Q: What does ML-HSE06 + spin-orbit coupling give for GaAs0.25Sb0.75/In0.75Al0.25P on Si0.75Ge0.25(001) (remark: this method failed a lab check)?
A: The hole barrier from the first layer into the second is 1.41 eV.

Q: What does ML-HSE06 + spin-orbit coupling give for In0.5Al0.5As/Hg0.25Zn0.375Cd0.1875Mg0.1875Se on InP(001) (remark: this method failed a lab check)?
A: The hole barrier from the first layer into the second is 0.51 eV.

Q: What does ML-HSE06 + spin-orbit coupling give for the AlAsP (P content 12.5%)/CdMgSe (Cd content 12.5%) heterojunction on a (001) ZnSe substrate (remark: this method failed a lab check)?
A: The hole barrier from the first layer into the second is 1.12 eV.

Task: estimate the ML-HSE06 + spin-orbit coupling result for the In$_{0.4375}$Al$_{0.3125}$Ga$_{0.25}$P/InAlAs (In content 18.75%) heterojunction on a (001) GaP$_{0.3125}$Sb$_{0.6875}$ substrate (remark: this method failed a lab check).
Answer: hole barrier from the first layer into the second -0.08 eV